These calculated values have been blurred a little, so none is exact.

Our approximate PBE0 estimate of the E(+2/+1) - E_VBM for the H_i–Ti_Hf center in HfZrO4 (Pc, alloy with ordered site occupancy) is 0.8 eV.
Note that the approximate PBE0 E(0/-2) - E_VBM for the N_O–La_Zr center in monoclinic ZrO2 is about 2.80 eV.
The approximate r2SCAN prediction for the E(-1/-2) - E_VBM of the In_Sn–Al_Sn center in cassiterite (SnO2) is about 0.79 eV.
With exchange and correlation described by approximate HSE06, the E(+2/+1) - E_VBM for the Na_i–C_O center in low quartz (SiO2) (remark: C_O–Na_i(+2) may not be converged; C_O–Na_i(+1) is lower with its parts further apart) is 1.29 eV.
Using approximate HSE06, we find that the E(0/-1) - E_VBM for the W_Hf–Sc_Hf center in HfZrO4 (Pc, alloy with ordered site occupancy) is 3.6 eV.
Modelling B on N's site next to Mg on B's site in h-BN (P63/mmc) (remark: B_N–Mg_B(-3) has rearranged away from the named sites; B_N–Mg_B(-3) may not be converged) with approximate PBE0, one finds that the E(-1/-3) - E_VBM is 5.39 eV.
Checked the approximate r2SCAN E(+1/0) - E_VBM for the C_i–As_C center in diamond (C) and got 0.87 eV.
Here the E(+2/+1) - E_VBM for Li on Al's site next to Y on Al's site in wurtzite AlN (P63mc) (remark: the host may rearrange around Li_Al–Y_Al(+2); the host may rearrange around Li_Al–Y_Al(+1)) is given by approximate PBE0 as 0.32 eV.
The approximate HSE06 E(+1/0) - E_VBM for the Li_i–Ti_Hf center in m-HfO2 is 3.6 eV.
Using approximate r2SCAN, we find that the E(-1/-3) - E_VBM for F on O's site next to Sr on Hf's site in HfO2 (Pca21) is about 5.10 eV.
Approximate PBE0 E(0/-1) - E_VBM for the V_O–C_O center in alpha-Al2O3: about 5.24 eV.
Approximate HSE06 predicts the E(-2/-3) - E_VBM for Si on Hf's site next to Ti on Hf's site in HfO2 (Pca21) to be about 4.47 eV.
The table lists the approximate r2SCAN E(+1/0) - E_VBM for Al on Ga's site next to Be on Ga's site in beta-Ga2O3 (C2/m) as about 0.53 eV.
Property: E(+1/0) - E_VBM; system: C on N's site next to O on N's site in wurtzite GaN (P63mc); approximate HSE06 value: about 0.2 eV.
Method: approximate PBE0; property: E(+5/+3) - E_VBM; structure: the V_Mg–N_O center in rock-salt MgO (remark: N_O–v_Mg(+5) may not be converged; N_O–v_Mg(+3) can rearrange into a lower defect; N_O–v_Mg can rearrange into a lower defect); value: 0.62 eV.
Note on Te on Si's site next to interstitial O in diamond cubic Si (Fd-3m): E(+1/0) - E_VBM with approximate HSE06 is 1.3 eV.
